Estimated by a model fitted to DFT

When cubic PrN(100)/tetragonal RbAgO(110) is calculated with ML-predicted r²SCAN+rVV10, the work of separation W_sep is 0.62 J/m2.
When hexagonal MoP(10-10)/cubic SnF3(100) is calculated with ML-predicted r²SCAN+rVV10 (remark: this method failed a lab check: work of separation), the work of separation W_sep is 0.48 J/m2.
When P63/mmc Dy(10-11) on F-43m BN(110) is calculated with ML-predicted r²SCAN+rVV10 (remark: this method failed a lab check: work of separation), the work of separation W_sep is 2.43 J/m2.
When full-Heusler Co2MnAl(100)/cubic Rb2S(110) is calculated with ML-predicted r²SCAN+rVV10 (remark: this method failed a lab check: work of separation), the work of separation W_sep is 0.91 J/m2.
When Pm-3m NdCd(110) on P42/mnm NiF2(110) is calculated with ML-predicted r²SCAN+rVV10 (remark: this method failed a lab check: work of separation), the work of separation W_sep is 1.4 J/m2.
When cubic SrHg(111)/tetragonal LaOBr(001) is calculated with ML-predicted r²SCAN+rVV10 (remark: this method failed a lab check: work of separation), the work of separation W_sep is 0.44 J/m2.
When γ-Ni(111)/cubic InSb(100) is calculated with ML-predicted r²SCAN+rVV10 (remark: this method failed a lab check: work of separation), the work of separation W_sep is 2.28 J/m2.
We ran ML-predicted r²SCAN+rVV10 on cubic CoSi(100)/cubic Fe4N(100) and found that its work of separation W_sep is 4.25 J/m2.